## BaHf0.25Ti0.75O3/KTa0.25Nb0.75O3 heterostructure grown on CaHfO3(001)
an ML model of a dielectric-dependent hybrid + spin-orbit coupling results
remark: this method failed a lab check
ΔE_c (KTa0.25Nb0.75O3 relative to BaHf0.25Ti0.75O3): -0.43 eV

## amorphous SiO2/HfO2 interface modified by an oxide layer of 75 at.% V and 25 at.% Ge on a cation basis
ML-r²SCAN results
remark: a learned potential made the glass; this method failed a lab check; the HfO2 is largely crystalline
threshold-voltage change (ΔV_TH): -0.189 V

## Na5V2Ag5S8Br4 [Amm2]
ML-r²SCAN results
remark: without LO-TO splitting
highest Γ-point phonon frequency: 439 1/cm

## ML BiOBr in contact with Al(111)
ML-r2SCAN+rVV10 results
energy per unit area to separate the interface into unrelaxed slabs: 0.29 J m⁻²

## a-Ta2O5–TeO2 (56.2 mol% Ta2O5, 43.8 mol% TeO2)
an ML model of a learned potential results
mass per unit volume: 5.81 g/cc

## MgSSe (Se content 12.5%)/In0.125Al0.5Ga0.375As heterostructure grown on GaAs(110)
ML-HSE06 + spin-orbit coupling results
remark: this method failed a lab check
ΔE_v (MgS0.875Se0.125 relative to In0.125Al0.5Ga0.375As): -2.29 eV

## NaTlMg6Se2S6 [Fm-3m]
ML-HSEsol results
E_form: -1.31 eV/atom

## Mg2Ni7Al12 [P-6]
ML-r²SCAN results
bulk modulus B_0: 122 GPa

## LaYAg4(0 6 1) surface [Cmmm]
ML-r²SCAN results
adsorption energy E_ads of F at the r2SCAN level: -2.85 eV

## cubic TaN(100)/SrTiO3(100) junction
ML-r2SCAN+rVV10 results
remark: this method failed a lab check
work of interfacial separation: 2.03 J m⁻²

## SrHf3Al4Zn3Co4 [P-4m2]
ML-r²SCAN results
bulk modulus B_0: 98 GPa

## ZrRu2 contact on GaAs(001)
ML-r2SCAN with HSE06 band edges results
remark: this method failed a lab check
Φ_Bn: 0.52 eV

## amorphous Ge20Si18S62
ML-r2SCAN+D3 results
remark: a learned potential made the glass
predicted band gap excluding tail states: 2.48 eV

## ZrPb5(0 1 0) surface [Cmmm]
ML-r²SCAN results
surface energy σ: 0.28 J m⁻²

## a-Sc0.6La0.4O1.5 in contact with InAs
ML-r2SCAN with hybrid band edges results
remark: a learned potential made the glass; this method failed a lab check
conduction band discontinuity (Sc0.6La0.4O1.5 minus InAs): 3.39 eV

## Cr2Nb3O12 [P2_12_12]
ML-r2SCAN+rVV10 results
bulk modulus B_0: 101 GPa

## EuSbO4 [Cmmm]
ML-r²SCAN results
rigidity modulus: 72 GPa

## Ir2AgGe [Immm]
ML-r²SCAN results
E_form: 0.04 eV/atom

## TlCl(100)/TiNiSn(110) junction, fit 2
ML-r2SCAN+rVV10 results
remark: this method failed a lab check
work of interfacial separation: 0.79 J m⁻²

## As2P [Cm]
ML-r2SCAN+rVV10 results
E_form: 0.06 eV/atom

## Ti7Zn2Al3 [Fmmm]
ML-r²SCAN results
plasma frequency: 2.49 eV

## YAgThTe4 [P2_1/m]
ML-r²SCAN results
E_form: -1.20 eV/atom

## AgTaO3/PbTiO3 heterostructure grown on PbSnO3(001)
an ML model of a dielectric-dependent hybrid + spin-orbit coupling results
remark: this method failed a lab check
ΔE_v (AgTaO3 relative to PbTiO3): -0.47 eV

## Ca2SnF8 [C2/m]
ML-r2SCAN+U results
bulk modulus B_0: 67 GPa